Machine-learning estimates, not calculations

Within ML-predicted r²SCAN+rVV10, the Sc<sub>2</sub>C (0001)/LiF (100) interface (remark: this method failed a lab check: work of separation) is found to have a work per unit area to separate the interface into two free surfaces of 0.6 J m⁻².